Machine-learning estimates, not calculations

Pm-3m YZn(110) on I4/mmm Na4OI2(001) / ML-r²SCAN+rVV10 (remark: this method failed a lab check: work of separation) / work per unit area to separate the interface into two free surfaces: 0.34 J/m²